Estimated by a model fitted to DFT

VTc(111) (Pm-3m) on a HgIn(01-12) (R-3m) substrate by estimated r²SCAN+rVV10 → work of separation W_sep 2.9 J/m2
NbTe2(10-1) (C2/m) on a MgSc2S4(100) (Fd-3m) substrate by estimated r²SCAN+rVV10 (remark: this method failed a lab check: work of separation) → work of separation W_sep 0.4 J/m2
IrGe(001) (Pnma) on a CrB4(101) (Pnnm) substrate by estimated r²SCAN+rVV10 → work of separation W_sep 2.8 J/m2
Cmcm Zr3AlN(021) on P4/mmm TaRu(101) by estimated r²SCAN+rVV10 → work of separation W_sep 4.2 J/m2
P21/m ZrS3(001) on F-43m InP(110) by estimated r²SCAN+rVV10 → work of separation W_sep 0.2 J/m2
Pnma IrGe(011) on Cmc21 Si2N2O(100) by estimated r²SCAN+rVV10 (remark: this method failed a lab check: work of separation) → work of separation W_sep 1.9 J/m2
LaRu2(110) (Fd-3m) on a Ge(110) (Fd-3m) substrate by estimated r²SCAN+rVV10 (remark: this method failed a lab check: work of separation) → work of separation W_sep 3 J/m2
V3S(110) (I-42m) on a P(010) (Cmce) substrate by estimated r²SCAN+rVV10 (remark: this method failed a lab check: work of separation) → work of separation W_sep 1.9 J/m2
Fm-3m Ag(110) on Fm-3m Rb2S(110) by estimated r²SCAN+rVV10 (remark: this method failed a lab check: work of separation) → work of separation W_sep 0.6 J/m2
Im-3m Ta(110) on I41/amd HfSiO4(101) by estimated r²SCAN+rVV10 (remark: this method failed a lab check: work of separation) → work of separation W_sep 2 J/m2
Fm-3m ZrN(100) on P4/mmm Ba2Nb5O9(001) by estimated r²SCAN+rVV10 → work of separation W_sep 1.5 J/m2
YbSi2(11-20) (P6/mmm) on a Ni3Sn4(20-1) (C2/m) substrate by estimated r²SCAN+rVV10 → work of separation W_sep 2.1 J/m2
ScPt3(100) (Pm-3m) on a GaP(100) (F-43m) substrate by estimated r²SCAN+rVV10 (remark: this method failed a lab check: work of separation) → work of separation W_sep 3.7 J/m2
Hf(10-11) (P63/mmc) on a Fe3O4(110) (Fd-3m) substrate by estimated r²SCAN+rVV10 → work of separation W_sep 3.7 J/m2
Pm-3m TmAu(110) on P3221 SiO2(01-11) by estimated r²SCAN+rVV10 (remark: this method failed a lab check: work of separation) → work of separation W_sep 2.3 J/m2
Nb2GaC(0001) (P63/mmc) on a Pd3Sn(111) (Pm-3m) substrate by estimated r²SCAN+rVV10 → work of separation W_sep 4.1 J/m2